Estimated by a model fitted to DFT

ML-r2SCAN+rVV10 gives NdB3O6(10-1)/SrHfO3(101) an interface separation energy of 1.52 J/m2.

ML-r2SCAN+rVV10 predicts that Fm-3m CaSe(100) on R3m CsGeI3(11-20) has an interface separation energy of 0.23 J/m2.

ML-r2SCAN+rVV10 predicts that Na(100)/Ba2SnO4(001) (remark: this method failed a lab check: work of separation) has an interface separation energy of 0.64 J/m2.

ML-r2SCAN+rVV10 gives a W(110) coating on Sn-terminated SrSnO3(010) (remark: this method failed a lab check: a work of adhesion's change between two substrates) a work of interfacial separation per unit area of 3.22 J/m2.

ML-r2SCAN+rVV10 predicts that RuP2(010)/B6P(01-12) has an interface separation energy of 4.1 J/m2.

ML-r2SCAN+rVV10 predicts that Pm-3m LuMg(100) on Pnma Ir2Si(001) has an interface separation energy of 4.41 J/m2.

ML-r2SCAN+rVV10 gives Au(110)/Nb3B2(111) an interface separation energy of 3.59 J/m2.

ML-r2SCAN+rVV10 gives YSb(100)/BaSnO3(100) (remark: this method failed a lab check: work of separation) an interface separation energy of 1.5 J/m2.

ML-r2SCAN+rVV10 predicts that Pd4Se(100)/Bi2GeO5(100) (remark: this method failed a lab check: work of separation) has an interface separation energy of 1.62 J/m2.

ML-r2SCAN+rVV10 gives BaNb4O6(001)/ZrSe3(001) (remark: this method failed a lab check: work of separation) an interface separation energy of 1.04 J/m2.

ML-r2SCAN+rVV10 gives Pa(110)/ScPdSb(110) (remark: this method failed a lab check: work of separation) an interface separation energy of 2.56 J/m2.

ML-r2SCAN+rVV10 gives a K(110) coating on IrO2(110) (remark: this method has passed no lab check, and failed one on pairs that react) a work of interfacial separation per unit area of 1.7 J/m2.

ML-r2SCAN+rVV10 predicts that Au(100)/Sn(101) has an interface separation energy of 1.92 J/m2.

ML-r2SCAN+rVV10 gives CoAl(111)/tetragonal HfO2(101) (remark: this method failed a lab check: work of separation) an interface separation energy of 1.91 J/m2.

ML-r2SCAN+rVV10 predicts that HfRu(110)/Cu(111) has an interface separation energy of 3.84 J/m2.

ML-r2SCAN+rVV10 predicts that ZrGe2(001)/CuAu(101) has an interface separation energy of 2.11 J/m2.